Machine-learning estimates, not calculations

Q: What does estimated r2SCAN+rVV10 give for the cubic Mg3NF3(100)/cubic CrN(100) interface?
A: The work of separation is 2.7 J/m².

Q: What does estimated r2SCAN+rVV10 give for the cubic PbTe(110)/L-Mg2NF(101) interface?
A: The work of separation is 0.6 J/m².

Q: What does estimated r2SCAN+rVV10 give for the FeB-type TiB(210)/hexagonal NbN(10-10) interface?
A: The work of separation is 3.2 J/m².

Task: estimate the estimated r2SCAN+rVV10 result for Pm-3m MgAu(110) on I4/mmm MoSi2(001).
Answer: work of separation 2.3 J/m²